Students should remember that CrFe(LuSe3)2 has an ML-estimated energy gap of 0.73 electronvolts.